ML-r2SCAN+U and HSE06 predicts that CoGa3(AlO3)4 (space group R32, No. 155) has an εs of 11.0.

ML-r2SCAN+rVV10 gives 1L PdS2 supported on NiSi2(110) a Wad (unrelaxed) of 0.71 J/m2.

ML-r2SCAN predicts that amorphous As16Ge20Se64 (remark: a learned potential made the glass) has a dielectric constant κ (static) of 8.8.

ML-r2SCAN gives a (010)-oriented Zr8Al3 surface (space group P-1, No. 2) a work function of 3.75 eV.